Within ML-r2SCAN with HSE06 band edges, TaPd2/InGaP2(001) (remark: this method failed a lab check) is found to have a Schottky barrier to the conduction band of 0.82 eV.

Within ML-r2SCAN with HSE06 band edges, ScNi2/diamond(001) (remark: this method failed a lab check) is found to have a Schottky barrier to the conduction band of 4.03 eV.

Tl/GaP(110) was studied in ML-r2SCAN with HSE06 band edges (remark: this method failed a lab check), where its Schottky barrier to the conduction band equals 1.40 eV.

Within ML-r2SCAN with HSE06 band edges, HfSn/GaP(110) (remark: this method failed a lab check) is found to have a Schottky barrier to the conduction band of 1.07 eV.

Within ML-r2SCAN with HSE06 band edges, LaCu2/Ge(001) (remark: this method failed a lab check) is found to have a Schottky barrier to the conduction band of 0.29 eV.

Within ML-r2SCAN with HSE06 band edges, ZrB12/α-Ga2O3(0001) (remark: this method failed a lab check) is found to have a Schottky barrier to the conduction band of 0.25 eV.

Within ML-r2SCAN with HSE06 band edges, Ca5Sb3/6H-SiC(000-1) (remark: this method failed a lab check) is found to have a Schottky barrier to the conduction band of 2.15 eV.

Within ML-r2SCAN with HSE06 band edges, TaPt3/Ge(110) (remark: this method failed a lab check) is found to have a Schottky barrier to the conduction band of 0.56 eV.

NbSn2/3C-SiC(001) was studied in ML-r2SCAN with HSE06 band edges (remark: this method failed a lab check), where its Schottky barrier to the conduction band equals 0.42 eV.

Within ML-r2SCAN with HSE06 band edges, Be5Au/CdTe(001) (remark: this method failed a lab check) is found to have a Schottky barrier to the conduction band of 0.25 eV.

Within ML-r2SCAN with HSE06 band edges, CaAg/Ge(110) (remark: this method failed a lab check) is found to have a Schottky barrier to the conduction band of 0.56 eV.

Sc3FeC4 on InGaP2(001) was studied in ML-r2SCAN with HSE06 band edges (remark: this method failed a lab check), where its Schottky barrier to the conduction band equals 0.57 eV.

PdGa/CdSe(0001) was studied in ML-r2SCAN with HSE06 band edges (remark: this method failed a lab check), where its Schottky barrier to the conduction band equals 0.04 eV.

Ti2Ga3 on GaN(10-10) was studied in ML-r2SCAN with HSE06 band edges (remark: this method failed a lab check), where its Schottky barrier to the conduction band equals 0.65 eV.

ZrNi3 on β-Ga2O3(100) was studied in ML-r2SCAN with HSE06 band edges (remark: this method failed a lab check), where its Schottky barrier to the conduction band equals 0.23 eV.

Within ML-r2SCAN with HSE06 band edges, V3Sn/Si(001) (remark: this method failed a lab check) is found to have a Schottky barrier to the conduction band of 0.42 eV.

Ta2AlC on β-Ga2O3(-201) was studied in ML-r2SCAN with HSE06 band edges (remark: this method failed a lab check), where its Schottky barrier to the conduction band equals -0.28 eV.

NiSi2 on AlGaN2(10-10) was studied in ML-r2SCAN with HSE06 band edges (remark: this method failed a lab check), where its Schottky barrier to the conduction band equals 1.49 eV.

Within ML-r2SCAN with HSE06 band edges, PdTe/InAs(001) (remark: this method failed a lab check) is found to have a Schottky barrier to the conduction band of -0.27 eV.

Within ML-r2SCAN with HSE06 band edges, Pt3In/InP(110) (remark: this method failed a lab check) is found to have a Schottky barrier to the conduction band of 0.41 eV.

IrSn2/N-terminated diamond(001) was studied in ML-r2SCAN with HSE06 band edges (remark: this method failed a lab check), where its Schottky barrier to the conduction band equals 3.35 eV.

Mo2N/GaN(10-10) was studied in ML-r2SCAN with HSE06 band edges (remark: this method failed a lab check), where its Schottky barrier to the conduction band equals 0.98 eV.

Within ML-r2SCAN with HSE06 band edges, TiCu2Al/InGaAs2(001) (remark: this method failed a lab check) is found to have a Schottky barrier to the conduction band of -0.23 eV.

ScRh/6H-SiC(0001) was studied in ML-r2SCAN with HSE06 band edges (remark: this method failed a lab check), where its Schottky barrier to the conduction band equals 1.16 eV.

Within ML-r2SCAN with HSE06 band edges, FePt/SiGe(110) (remark: this method failed a lab check) is found to have a Schottky barrier to the conduction band of 0.78 eV.

Within ML-r2SCAN with HSE06 band edges, TiCu2Al on InP(110) (remark: this method failed a lab check) is found to have a Schottky barrier to the conduction band of 0.18 eV.

Within ML-r2SCAN with HSE06 band edges, Sc2Pt/GaP(001) (remark: this method failed a lab check) is found to have a Schottky barrier to the conduction band of 0.85 eV.

YAu on SiGe(110) was studied in ML-r2SCAN with HSE06 band edges (remark: this method failed a lab check), where its Schottky barrier to the conduction band equals 0.57 eV.

RhSn/Ge(001) was studied in ML-r2SCAN with HSE06 band edges (remark: this method failed a lab check), where its Schottky barrier to the conduction band equals 0.64 eV.

Within ML-r2SCAN with HSE06 band edges, PtSn4/Si(001) (remark: this method failed a lab check) is found to have a Schottky barrier to the conduction band of 0.63 eV.

ScB12/Ge(111) was studied in ML-r2SCAN with HSE06 band edges (remark: this method failed a lab check), where its Schottky barrier to the conduction band equals 0.53 eV.

Sn on AlN(0001) was studied in ML-r2SCAN with HSE06 band edges (remark: this method failed a lab check), where its Schottky barrier to the conduction band equals 2.10 eV.